Surrogate-model predictions

surrogate HSE06 run on m-HfO2, Sn_Hf-N_i complex finished: binding energy of the -5 complex = -0.76 eV
estimated HSE06 run on wurtzite AlN, interstitial aluminum paired with interstitial beryllium finished: Fermi-level-dependent binding energy at the valence band's top = -2.42 eV
ML-predicted HSE06 run on cuprite (Cu2O), first-neighbour pair formed by one Mg atom in place of a host Cu atom and one F atom in an interstitial position finished: binding energy of the pair in charge state 0 = 1.14 eV
ML-HSE06 run on θ-Al2O3, N on O's site next to Na on Al's site finished: neutral complex dissociation energy = 2.4 eV
ML-estimated HSE06 run on hexagonal BN, Sn on B's site next to interstitial Cu finished: binding energy (positive if they attract) (Sn_B(+1) + Cu_i(+1) → Sn_B–Cu_i(+2)) = -0.76 eV
ML-predicted HSE06 run on β-Ga2O3, Fe on the Ga site paired with Mo on the Ga site finished: binding energy of the +1 complex = 0.01 eV
ML-estimated HSE06 run on silicon, nearest-neighbor pair of a manganese interstitial and an extra, interstitial cobalt atom finished: charge-neutral pair binding energy = 0.75 eV
ML-HSE06 run on wurtzite GaN, As on N's site next to F on N's site finished: binding energy of the 0 complex = 0.84 eV
ML-predicted HSE06 run on tetragonal SrTiO3, In substituting for Ti next to Cd on the Ti sublattice finished: binding energy (positive if they attract) (between neutral defects) = 0.23 eV
ML-estimated HSE06 run on bulk 2H-WSe2, Al on W's site next to interstitial H finished: stabilization energy of the pair in Al_W(-2) + H_i(+1) → Al_W–H_i(-1) = 1.13 eV
ML-estimated HSE06 run on zinc-blende InP [F-43m], Mo_In-S_P complex finished: binding energy (positive if they attract) (Mo_In(0) + S_P(+1) → Mo_In–S_P(+1)) = 0.36 eV
surrogate HSE06 run on cubic Y2O3 [Ia-3], Sn on Y's site next to a vacancy of O finished: association energy for Sn_Y(-1) + v_O(+1) → Sn_Y–v_O(0) = 1.23 eV
surrogate HSE06 run on rutile SnO2, Be_Sn-H_i pair finished: reaction energy gain for Be_Sn(-1) + H_i(+1) → Be_Sn–H_i(0) = 1.3 eV
ML-predicted HSE06 run on zinc-blende CdTe [F-43m], W substituting for Cd adjacent to one Sn atom in place of a host Cd atom finished: complex binding energy, Sn_Cd(0) + W_Cd(0) → Sn_Cd–W_Cd(0) = 0.25 eV
ML-estimated HSE06 run on monoclinic ZrO2, complex of substitutional Sr on the Zr sublattice and an extra, interstitial Zr atom finished: binding energy for Sr_Zr(-2) + Zr_i(+1) → Sr_Zr–Zr_i(-1) = 0.86 eV
ML-estimated HSE06 run on hexagonal La2O3, C on O's site next to Cu on La's site finished: energy gain upon C_O(-1) + Cu_La(-2) → C_O–Cu_La(-3) = 0.7 eV
ML-HSE06 run on β-Si3N4, nearest-neighbour pair of Mn occupying one Si site and In on the Si sublattice finished: binding energy (positive if they attract) (Fermi level at the valence band's top) = 0.41 eV
estimated HSE06 run on rutile GeO2, Si on the Ge sublattice and a single Ni interstitial side by side finished: association energy for Si_Ge(0) + Ni_i(0) → Si_Ge–Ni_i(0) = 0.17 eV
surrogate HSE06 run on Hf0.5Zr0.5O2 in hafnia's polar orthorhombic form, with Hf and Zr in alternate (001) planes, S occupying one O site and Na at an interstitial site side by side finished: binding energy (Fermi level at the conduction band's bottom) = 0.38 eV
surrogate HSE06 run on germanium, substitutional Zn on the Ge sublattice beside O replacing a Ge atom finished: binding energy (positive if they attract) (between neutral defects) = 2.5 eV
ML-estimated HSE06 run on MgO [Fm-3m], interstitial Be atom in the first coordination shell of Mn at an interstitial site finished: energy lowering upon pairing, Be_i(+2) + Mn_i(+4) → Be_i–Mn_i(+6) = -2.3 eV
surrogate HSE06 run on bixbyite In2O3, N at an interstitial site directly beside the Cl-on-O substitution finished: energy lowering upon pairing, Cl_O(+1) + N_i(-1) → Cl_O–N_i(0) = 0.53 eV
ML-estimated HSE06 run on crystalline InGaZnO4, with Ga and Zn ordered in rows, Nb on Zn's site next to interstitial H finished: equilibrium binding energy at mid-gap = -0.77 eV
ML-predicted HSE06 run on quartz (SiO2) [P3221], complex of Ag on the Si site and Al on the Si site finished: complex binding energy for total charge -2 = 0 eV